Values estimated by a neural network for real and hypothetical materials (not simulated directly):

We ran ML-r²SCAN on ScNbSi2O8 (No. 119) (remark: without LO-TO splitting) and found that its maximum zone-center phonon frequency (no LO-TO splitting) is 1031 1/cm.
We ran ML-r²SCAN+rVV10 on InN(10-10)/AgAlTe2(110) (remark: this method failed a lab check) and found that its separation work is 1.2 J/m^2.
When the (10-14) face of neodymium magnesium selenide Nd5MgSe4 (No. 166) is calculated with ML-r²SCAN, the WF is 2.8 eV.
When Hf4Zr5Ga2Si2C4 (No. 160) is calculated with ML-r²SCAN, quasi-harmonic to first order, the average linear CTE at room temperature (r2SCAN) is 7 ×10⁻⁶ K⁻¹.
When CaLa3Nd6MgBiO20 (No. 44) is calculated with ML-r²SCAN, the bulk elastic modulus is 130 GPa.
We ran ML-r²SCAN+rVV10 with HSE06 band edges on monolayer SnSe contacted by NiSi2(111) (remark: this method failed a lab check) and found that its E_c − E_F at the interface is 0.8 eV.
We ran ML-r²SCAN on the Mg-Pd-Pt-Au compound Mg4Pd2PtAu (No. 166) and found that its G is 34 GPa.
When Ho8Bi12Te10S5 (No. 157) is calculated with ML-GGA-PBEsol (remark: 4f levels left out), the predicted E_gap is 0.0 eV.
When the manganese nickel silicide MnNi3Si8 (No. 221) is calculated with ML-r²SCAN, the plasma frequency is 4.6 eV.
When La2WTe6O18 (No. 158) is calculated with ML-r²SCAN+rVV10, the E_f is -1.8 eV/atom.
We ran ML-r²SCAN on the (100) face of lanthanum platinum silicide LaPtSi (No. 198) and found that its γ_surf is 1.3 J/m^2.
We ran ML-r²SCAN on the (210) face of Mg-Au compound Mg3Au (No. 221) and found that its WF is 3.8 eV.
When the (001) face of lanthanum nickel aluminum silicide La2Ni6AlSi (No. 12) is calculated with ML-r²SCAN, the WF is 3.0 eV.
When the (001) face of calcium platinum silicide Ca2Pt5Si2 (No. 123) is calculated with an ML model of the study of adsorption in HSE06+D4 (starting from r²SCAN's structures), the hydrogen adsorption energy E_ads at the HSE06-D4 level is -0.5 eV.
When BiSc(AsO4)2 (No. 119) is calculated with ML-r²SCAN, the hole effective mass is 1.2 m₀.
We ran ML-r²SCAN on In and P on each other's sites in WIn31P32 (P-43m) (charge: 0) and found that its close anti-site pair energy is 2.1 eV.
When VSi2 on 6H-SiC(000-1) is calculated with ML-r²SCAN, the interface energy E_int is 2.6 J/m^2.
When Zr_Re in potassium rhenium oxide K5ReO6 (No. 12) (at the chemical potential limit most favorable to the defect) is calculated with ML-r²SCAN with HSE06 band edges (remark: further charges may be stable), the energy of defect formation with the Fermi level at the gap centre is 1.1 eV.
We ran ML-r²SCAN on the (310) face of strontium zirconium fluoride Sr5Zr3F22 (No. 18) (from the bulk band edges) and found that its valence band maximum below the vacuum level is 9.0 eV.
We ran ML-HSE06 + SOC on In0.125Al0.5625Ga0.3125N/GaN on ZnO(0001) (remark: this method failed a lab check) and found that its VBM of the first layer relative to the second layer is -0.3 eV.
When the strontium neptunium fluoride Sr2NpF8 (No. 12) is calculated with ML-r²SCAN, the hole effective mass is 42 m₀.
We ran ML-r²SCAN+rVV10 on Pmmn CuTe(001) on Fm-3m Fe3Si(100) (remark: this method failed a lab check) and found that its separation work is 1.6 J/m^2.
When the Ho-Pd-Sn compound HoPd7Sn2 (No. 139) is calculated with ML-r²SCAN, the plasma frequency is 4.2 eV.
We ran ML-r²SCAN on the Mn-Ni-Pt-Ag compound MnNi18Pt33Ag8 (No. 164) and found that its E_f is -0.1 eV/atom.